# ML estimates

With ML-r2SCAN with HSE06's shift, we obtain for a-Se₀.₉₆Hf₀.₀₄ (remark: a learned potential made the glass; this method failed a lab check) a predicted Tauc gap of 1.4 eV.

Calculations on Np₂Hf₂Cs₂Se₆S₃ (P3m1, No. 156) with ML-r2SCAN+rVV10 yield a mean electron mass of 2.4 electron masses.